A vacant silver site in AgAuIn2S4 (#121) (in the growth that favours it most) was studied in ML-r2SCAN with HSE06 band edges (remark: further charges may be stable), where its energy of formation for net charge 0 with the electron chemical potential at the VBM equals 0.81 eV.

A lithium antisite on the titanium site in Li4TiSe4 (#62) (in the growth that favours it most) was studied in ML-r2SCAN+rVV10 with HSE06 band edges (remark: further charges may be stable), where its energy of formation for net charge 0 with the electron chemical potential at the VBM equals 1.94 eV.

Sulfur-site nitrogen in AgZnPS4 (#33) (in the growth that favours it most) was studied in ML-r2SCAN with HSE06 band edges (remark: further charges may be stable), where its energy of formation for net charge 0 with the electron chemical potential at the VBM equals 2.93 eV.

Within ML-r2SCAN with HSE06 band edges, silicon-site germanium in Ca3SiO (#74) (in the growth that favours it most) (remark: further charges may be stable) is found to have an energy of formation for net charge 0 with the electron chemical potential at the VBM of 0.08 eV.

Within ML-r2SCAN with HSE06 band edges, gallium-site zinc in BiGaTeO6 (#149) (in the growth that favours it most) (remark: further charges may be stable) is found to have an energy of formation for net charge 0 with the electron chemical potential at the VBM of 1.48 eV.

Gallium-site silicon in SrGa2O4 (#91) (in the growth that favours it most) was studied in ML-r2SCAN with HSE06 band edges (remark: further charges may be stable), where its energy of formation for net charge 0 with the electron chemical potential at the VBM equals 1.62 eV.

A hydrogen interstitial in LuNbO4 (#13) (in the growth that favours it most) was studied in ML-r2SCAN with HSE06 band edges (remark: further charges may be stable), where its energy of formation for net charge 0 with the electron chemical potential at the VBM equals 2.15 eV.

Within ML-r2SCAN with HSE06 band edges, hafnium-site vanadium in PbHfO3 (#63) (in the growth that favours it most) (remark: further charges may be stable) is found to have an energy of formation for net charge 0 with the electron chemical potential at the VBM of 1.05 eV.

A hydrogen interstitial in Cu2ZnSnSe4 (#82) (in the growth that favours it most) was studied in ML-r2SCAN with HSE06 band edges (remark: further charges may be stable), where its energy of formation for net charge 0 with the electron chemical potential at the VBM equals 1.91 eV.

Within ML-r2SCAN with HSE06 band edges, sulfur-site fluorine in CuPt2S4 (#10) (in the growth that favours it most) (remark: further charges may be stable) is found to have an energy of formation for net charge 0 with the electron chemical potential at the VBM of 1.39 eV.

Within ML-r2SCAN with HSE06 band edges, an oxygen antisite on the nitrogen site in SrMgV3O2N5 (#14) (in the growth that favours it most) (remark: further charges may be stable) is found to have an energy of formation for net charge 0 with the electron chemical potential at the VBM of 0.57 eV.

Within ML-r2SCAN+rVV10 with HSE06 band edges, an oxygen antisite on the lanthanum site in La2O3 (#166) (in the growth that favours it most) (remark: further charges may be stable) is found to have an energy of formation for net charge 0 with the electron chemical potential at the VBM of 4.53 eV.

Tantalum-site titanium in LuTaO4 (#15) (in the growth that favours it most) was studied in ML-r2SCAN with HSE06 band edges (remark: further charges may be stable), where its energy of formation for net charge 0 with the electron chemical potential at the VBM equals 1.50 eV.

Nd on Sc's site in Y3ScO6 (Cmc21) (in the growth that favours it most) was studied in ML-r2SCAN with HSE06 band edges (remark: further charges may be stable), where its energy of formation for net charge 0 with the electron chemical potential at the VBM equals 0.80 eV.

Within ML-r2SCAN+rVV10 with HSE06 band edges, a tellurium antisite on the bismuth site in ScBiTe3 (#62) (in the growth that favours it most) (remark: further charges may be stable) is found to have an energy of formation for net charge 0 with the electron chemical potential at the VBM of 0.94 eV.

Sulfur-site selenium in TlAlGeS3 (#11) (in the growth that favours it most) was studied in ML-r2SCAN with HSE06 band edges (remark: further charges may be stable), where its energy of formation for net charge 0 with the electron chemical potential at the VBM equals 0.07 eV.